Values estimated by a neural network for possibly hypothetical materials.

At the ML-BEEF-vdW, on RPBE's structures level, the (001) surface of HfTaN (P4/nmm) shows a CO adsorption energy (BEEF-vdW) of -0.77 eV. At the ML-DFT (r2SCAN) level, Ta3Ti3B2N4 (0001) (P6_3/mmc) shows an E_ad of C using r²SCAN of 1.44 eV. At the ML-DFT (r2SCAN) level, AgSe2 (100) (Pa-3) shows an E_ad of H using r²SCAN of 0.09 eV. At the ML-DFT (r2SCAN) level, antiperovskite Tb3InN (100) shows an E_ad of N using r²SCAN of -3.03 eV. At the ML-RPBE level, the (112) surface of Sr2Ni4GaPd3 (P-4m2) shows a RPBE adsorption energy of CO of -1.83 eV. According to ML-DFT (r2SCAN), BaBi2Al2O7 (10-11) (R32) has an E_ad of H using r²SCAN of 0.08 eV. According to ML-RPBE, calcium magnesium silicide (001) (P4/nmm) has a N adsorption energy (RPBE) of 0.29 eV. At the ML model of the study of adsorption in HSE06 (starting from r2SCAN's structures) level, BaCdAsPO7 (110) (C2/m) shows an E_ads of OH (HSE06) of 2.19 eV. At the ML model of the study of adsorption in HSE06+D4 (starting from r2SCAN's structures) level, Ir3Te2S6 (111) (Pm-3m) shows an adsorption energy of carbon from HSE06 with the D4 dispersion correction of 2.83 eV. According to an ML model of the study of adsorption in HSE06 (starting from r2SCAN's structures), FeCu3Al4 (101) (P4/mmm) has an E_ads of OH (HSE06) of -0.98 eV. At the ML-RPBE level, the (110) surface of TaRuRhIn (F-43m) shows a H adsorption energy (RPBE) of -0.51 eV. According to ML-RPBE, the (0001) surface of Zr4SnGeC2 (P-6m2) has a N adsorption energy (RPBE) of -2.42 eV. According to an ML model of the study of adsorption in HSE06+D4 (starting from r2SCAN's structures), Zn5Fe3AgPt17 (111) (Im-3m) has an adsorption energy E_ads of CO calculated using HSE06 with the D4 dispersion correction of -2.02 eV. According to ML-RPBE, the (210) surface of DyNiB4 (I4/mmm) has a N adsorption energy (RPBE) of -0.85 eV. According to ML-RPBE, Ca6SnS8 (110) (Fm-3m) has an O adsorption energy (RPBE) of 1.07 eV. According to an ML model of the study of adsorption in HSE06 (starting from r2SCAN's structures), Fe5SbC2 (001) (I4/mcm) has a Cl adsorption energy (HSE06) of -0.90 eV. According to an ML model of the study of adsorption in HSE06+D4 (starting from r2SCAN's structures), Hf2TaMoC4 (01-12) (R-3m) has an adsorption energy of nitrogen from HSE06 with the D4 dispersion correction of -0.80 eV. According to ML-DFT (r2SCAN), the (10-14) surface of ScW2In2C2 (P63/mmc) has a r²SCAN adsorption energy of CH3 of -0.11 eV. According to an ML model of the study of adsorption in HSE06+D4 (starting from r2SCAN+rVV10's structures), Zn13Cu4FeO18 (103) (P4/nmm) has an adsorption energy E_ads of COOH calculated using HSE06 with the D4 dispersion correction of -1.36 eV. At the ML model of the study of adsorption in HSE06 (starting from r2SCAN's structures) level, Cu2HgPTe3S (010) (Cm) shows an O adsorption energy (HSE06) of 1.12 eV. At the ML-RPBE level, CaAu10Cu18Zn3 (111) (P4/mmm) shows a H adsorption energy (RPBE) of -0.18 eV. At the ML-RPBE level, the (221) surface of Th2Ge3Sb (Cmmm) shows an O adsorption energy (RPBE) of -1.80 eV. At the ML-RPBE level, ZnCoAl4O8 (111) (F-43m) shows a RPBE adsorption energy of OH of -0.61 eV. According to ML-BEEF-vdW, on RPBE's structures, PrIn5CoRu2 (401) (Pmmm) has an adsorption energy ΔE_O calculated with the BEEF-vdW functional of -0.70 eV. According to ML-DFT (r2SCAN), the (10-14) surface of Y2SiSe (R-3m) has a r²SCAN adsorption energy of CO of -1.12 eV. According to ML-RPBE, CaAu2Bi2 (151) (Cmcm) has a N adsorption energy (RPBE) of 1.36 eV. At the ML-RPBE level, the (001) surface of Pd2GeP (Pbca) shows a N adsorption energy (RPBE) of 0.91 eV. According to ML-DFT (r2SCAN), Hf6Ti6Co23Pd23 (30-1) (C2) has a r²SCAN adsorption energy of OH of -1.72 eV. According to ML-DFT (r2SCAN), MnNiAl2 (110) (C2) has an E_ad of F using r²SCAN of -1.53 eV. According to ML-BEEF-vdW, on RPBE's structures, Sr3As8Te3 (001) (Pmn2_1) has a CO adsorption energy (BEEF-vdW) of -0.23 eV. At the ML-DFT (r2SCAN) level, Ni4RhSnAl4 (11-20) (R3m) shows an E_ad of F using r²SCAN of -1.21 eV. At the ML-RPBE level, the (0001) surface of Nb4SnMg3 (P63/mmc) shows a N adsorption energy (RPBE) of -1.74 eV.